At the ML-r²SCAN level, triclinic (C12H14N2)Br2 (P-1, triclinic) (remark: without LO-TO splitting) shows a top zone-centre optical mode of 3271 cm^-1.

According to ML-r2SCAN+rVV10, the NbFeS3 bilayer (remark: this method failed a lab check) has a work of adhesion (W_ad) of 0.331 J m⁻².

According to ML-r2SCAN+rVV10, cubic Cs3TaH3Au3Se7 (P-43m, cubic) has a B_0 of 20.0 GPa.

At the ML-r²SCAN level, Y2ZrO5 (Cmcm) (at 300 K) shows a κ_L (isotopically pure) of 10.6 W/(m·K).

At the ML-r2SCAN+rVV10 level, the (100) face of monoclinic CsSH (P2_1/m, monoclinic) shows a γ_surf of 0.19 J m⁻².

At the ML-r²SCAN level, triclinic Ba3(O2)4 (P-1, triclinic) shows a r2SCAN electronic dielectric constant of 3.34.

At the ML-r2SCAN and r2SCAN+rVV10 level, monoclinic RbSiHSe3 (C2/m, monoclinic) shows an electronic part of the relative permittivity (ε_el) of 4.23.

According to ML-r2SCAN+rVV10 with HSE06 band edges, N on S's site in Ba3Sb2S7 (C2/c) (remark: further charges may be stable) has a (+1/0) defect level above the top of the valence band of 0.91 eV.

At the ML-HSE level, monoclinic CsKTe5 (Cm, monoclinic) shows a predicted VBM–CBM gap of 0.76 eV.

According to ML-r2SCAN+rVV10 with HSE06 band edges, a film of Sb(0001) on SrMoO4(112) has an n-type Schottky barrier of 1.27 eV.

At the ML-r²SCAN level, YNi5 (P6/mmm) shows a mean linear CTE at 300 K of 10.6 10⁻⁶/K.

According to ML-GGA-PBEsol, orthorhombic Sr2LiHfPd3 (Cmme, orthorhombic) has a ρ(300 K) of 28.6 μΩ·cm.

At the ML-r2SCAN+rVV10 level, non-crystalline SiAlBZrOx (Si:Al:B:Zr = 51:37:7:5) (remark: a learned potential made the glass) shows a formation energy per atom (E_form) of -3.02 eV per atom.

According to ML-r²SCAN, monoclinic Ba24Sr9La3YMg3 (P2_1/m, monoclinic) has a plasma frequency ω_p of 0.93 eV.

At the ML-r²SCAN level, the (100) face of orthorhombic Ba4Ag4Ge2Te9 (Pbam, orthorhombic) shows an IP of 4.31 eV.

At the ML-r2SCAN+rVV10 level, the InOCl bilayer (remark: this method failed a lab check) shows a work of adhesion (W_ad) of 0.211 J m⁻².

At the ML-r2SCAN+rVV10 with HSE06 band edges level, a film of Co(0001) on zinc blende-structured BN(110) shows an n-type Schottky barrier of 3.02 eV.

At the ML-r2SCAN+rVV10 level, a film of Bi(0001) on Ta-terminated Ta2N(10−11) (remark: this method failed a lab check) shows a separation work of 2.45 J m⁻².

According to ML-r2SCAN+U, trigonal MgBe2V6O18 (P3, trigonal) has a B_0 of 33.7 GPa.

According to ML-r²SCAN, CdZnTe2(001) with a LaRh2 overlayer has an interfacial energy of -0.23 J m⁻².

At the ML-r²SCAN level, the SbTa/ZrO2 interface, with 4.5 O/nm² at the interface (remark: a learned potential made the glass) shows an unrelaxed W_sep of 2.25 J m⁻².

According to ML-HSE, a Eu-for-Ba substitution (Eu(Ba)) in tetragonal BaZnAsF (P4/nmm, tetragonal) (remark: further charges may be stable) has a (+1/0) defect level above the top of the valence band of 0.38 eV.

According to ML-HSE, rhombohedral CaCr2F12 (R-3, rhombohedral) has an electronic part of the relative permittivity (ε_el) of 2.38.

At the ML-r²SCAN level, monoclinic Mg8NiGa2 (C2/m, monoclinic) shows a plasma frequency ω_p of 4.89 eV.